Properties predicted by machine learning for materials that may not exist (not simulated directly)

ML-HSE run on NiHfTe2 in Cmce finished: predicted energy gap = 0.00 eV
ML-r2SCAN+rVV10 run on intermetallic La4Pb3(111) surface in #220 finished: surface energy per unit area = 1.06 J m⁻²
ML-r2SCAN+U+rVV10 run on Ni(ClSe3)2·4H2O in #2 finished: average electron effective mass = 2.01 m_e
ML-r2SCAN on a learned potential's paths run on K2SnSe3 in P-1, Sn migration by the interstitial mechanism, charge: 1, path: the easiest finished: migration barrier E_m = 0.42 eV
ML-r2SCAN and r2SCAN+rVV10 run on zinc indium bromide ZnInBr3 in #194 finished: static dielectric constant = 21.8
ML-r2SCAN+rVV10 run on PtOF2 in #71 finished: average electron effective mass = 0.90 m_e
ML-r2SCAN+rVV10 with HSE06 band edges run on film of cubic SiC2N4(110) on matlockite-type BaHBr(001) finished: valence band discontinuity ΔE_v (positive if higher in the film) = -1.17 eV
ML-r2SCAN+rVV10 run on C7H10FO7PS in P-1 finished: average electron effective mass = 7.8 m_e
ML-r²SCAN run on Ba2Nb2Zn6NiRh14 in #6 finished: heat of formation = -0.35 eV atom⁻¹
ML-r2SCAN+rVV10 run on ScGeIF5(001) surface in #8, from the bulk band edges finished: IP = 6.60 eV
ML-r2SCAN with HSE06 band edges run on PtSi on GaN(0001) (remark: this method failed a lab check) finished: Schottky barrier Φ_n = 1.06 eV
ML-r2SCAN+rVV10 with HSE06 band edges run on tetragonal TiAl3(001)/tetragonal BaTiO3(110) stack (remark: this method failed a lab check) finished: Schottky barrier Φ_n = 0.04 eV
ML-r2SCAN with HSE06's shift run on a-AsSbTeS (atomic ratio As:Sb:Te:S = 5:22:38:35) (remark: a learned potential made the glass; this method failed a lab check) finished: predicted E_g (Tauc) = 0.83 eV
ML-r²SCAN run on intermetallic Pa2Pt in #62 finished: incompressibility = 123 GPa
ML-r²SCAN run on cerium plutonium niobium oxide Ce2PuNb5O12 in #64, neutral missing cerium atom, Ce-rich limit finished: E_f = 4.96 eV
ML-HSE run on AgGaAl4Po8 in #111 finished: predicted energy gap = 0.67 eV